ML estimates (not first-principles results):

Within ML-r²SCAN with HSE06 band edges, Zn_{Bi} in orthorhombic Ca₂BiVO₆ (Cmc2₁, No. 36) (in the growth regime where the defect forms most readily) (remark: further charges may be stable) is found to have a formation energy with Fermi level at valence band top (charge +1) of 1.26 eV. rhombohedral PbPtO₃ (R3̄, No. 148) was studied in ML-r2SCAN meta-GGA, where its estimated band gap with spin-orbit coupling equals 1.39 eV.